ML-r²SCAN on a learned potential's paths predicts that O vacancy hopping in dysprosium orthogallate (space group P6₃/mmc) (ion charge: -2, path: the easiest) has a migration barrier of 0.85 eV.
ML-r2SCAN predicts that Zr₄Mo₄C₁₁ (space group C2/m) has a formation energy of -0.33 eV/atom.
ML-HSE06 gives the (011) surface plane of lithium aluminum chloride (space group P2₁/c) (from the bulk band edges) an ionization potential of 9.09 eV.
ML-PBEsol predicts that SrCoTaO5 (space group C2/c) has a bulk modulus of 116 GPa.
ML-r2SCAN gives the (111) surface of Sc2FeMnO6 (space group P21/c) an ionization potential of 5.42 eV.
ML-r²SCAN+rVV10 gives the As_Cd–Cd_As double antisite in CdAs (space group Pbca) (charge: 0) an energy to exchange two nearby atoms of 2.24 eV.
ML-r2SCAN predicts that a LaIr₂ contact to BAs(001) has an interface energy of 0.32 J/m².
ML-r²SCAN+rVV10 predicts that the (001) surface plane of Li₃Cd₂Ag₃Cl₁₀ (space group P1̄) has a surface energy of 0.26 J/m2.
ML-r²SCAN with HSE06 band edges gives TiGa3 on ZnO(0001) (remark: this method failed a lab check) an electron barrier of -0.82 eV.
ML-r²SCAN+rVV10 predicts that non-crystalline Ta₀.₄₂Hf₀.₃₁Ti₀.₂₇O₂.₂₁ (remark: a learned potential made the glass) has a density of 7.33 g/cm³.
ML-r2SCAN predicts that the (112̄3) surface plane of CuRhO₂ (space group R3̄m) has a surface energy of 1.44 J/m2.
ML-r²SCAN with HSE06 band edges gives the O self-interstitial in SrSn(PO₄)₂ (space group C2/c) (at the chemical potential limit most favorable to the defect) (remark: further charges may be stable) a formation energy with Fermi level in mid gap of 3.20 eV.
ML-r2SCAN gives ScSnAg₂ (space group P4/mmm) a shear modulus of 32.4 GPa.
an ML model of a dielectric-dependent hybrid with spin–orbit coupling predicts that Ba0.5Sr0.5TiO3/KNbO3 on KTaO3(001) (remark: this method failed a lab check) has a hole barrier from the first layer into the second of 0.19 eV.
ML-r2SCAN gives the (001) surface plane of N₅TlSb (space group P4/mmm) a surface energy of 0.10 J/m2.
ML-HSE06 predicts that Cs₂CdSnTe₄ (space group Fddd) has a predicted band gap of 1.73 eV.